Machine-learning estimates, not calculations

With estimated HSE06, we obtain for the Sr_Hf substitutional defect and an interstitial Ni atom on neighbouring sites in monoclinic HfO2 (P21/c) a Fermi-level-dependent binding energy at the conduction band's bottom of -0.08 eV. With surrogate HSE06, we obtain for interstitial Cl next to interstitial O in wurtzite GaN (P63mc) a binding energy (positive if they attract) (Cl_i(+1) + O_i(0) → Cl_i–O_i(+1)) of 0.94 eV. Calculations on a nearest-neighbor pair of a manganese interstitial and a Sb_Ga substitution in monoclinic Ga2O3 with surrogate HSE06 yield a neutral binding energy of 0.28 eV. With estimated HSE06, we obtain for a nearest-neighbor pair of a Ni_i interstitial and interstitial N in silicon a binding energy (positive if they attract) (between neutral defects) of 0.76 eV. With ML-predicted HSE06, we obtain for W substituting for Al with an interstitial Cr atom as its nearest neighbour in θ-Al2O3 a complex binding energy, W_Al(+3) + Cr_i(+3) → W_Al–Cr_i(+6) of -3.04 eV. Calculations on the La_C-V_C pair, q = +3 in SiC (3C) with ML-predicted HSE06 yield a migration enthalpy of 6.15 eV. With estimated HSE06, we obtain for Ni on the Ti sublattice with Ag substituting for Ti as its nearest neighbour in anatase TiO2 (I41/amd) a neutral binding energy of 0.57 eV. With ML-estimated HSE06, we obtain for the N_O substitutional defect paired with Cu occupying one Zr site at nearest-neighbour distance in monoclinic ZrO2 (P21/c) a binding energy (positive if they attract) (Fermi level at the host's own trapped hole's level) of 2.24 eV. Calculations on Au on interstitial sites, q = 0 in SiO2 (α-quartz) with ML-predicted HSE06 yield a migration barrier of 0.28 eV. Calculations on the Li_Zn-Sb_Zn pair in wurtzite ZnO with ML-estimated HSE06 (remark: shallow levels aren't counted) yield a thermodynamic +2/+1 level above the valence band of 1.98 eV. With ML-HSE06, we obtain for the F_i-Ni_i complex in hexagonal La2O3 (P-3m1) (remark: shallow levels aren't counted) a transition level for 0/-1 relative to the VBM of 3.04 eV. With ML-estimated HSE06, we obtain for substitutional lithium on the hafnium sublattice beside lanthanum at a hafnium site in HfZrO4 (Pc) (an ordered alloy) a E_B (neutral) of 1.37 eV. With estimated HSE06, we obtain for C on Si's site next to Sr on Si's site in β-Si3N4 (remark: shallow levels aren't counted) a 0/-1 charge-state transition energy above the VBM of 1.76 eV. With ML-HSE06, we obtain for the F_i-H_i pair in C (Fd-3m) an energy released by the reaction F_i(-1) + H_i(+1) → F_i–H_i(0) of 2.63 eV. With surrogate HSE06, we obtain for the Be_Ge-In_Ge pair in Ge-I (remark: shallow levels aren't counted) an energy of the -1/-2 transition above the valence band top of 0.24 eV. With surrogate HSE06, we obtain for interstitial H atoms carrying total charge -1 in bixbyite In2O3 a diffusion barrier of 1.42 eV.